Estimated by a model fitted to DFT

zinc blende ZnS, Cl substitutional on S paired with a Si substitutional on Zn by ML-HSE06 hybrid DFT => binding energy (positive if they attract) (Cl_S(+1) + Si_Zn(0) → Cl_S–Si_Zn(+1)) 0.66 eV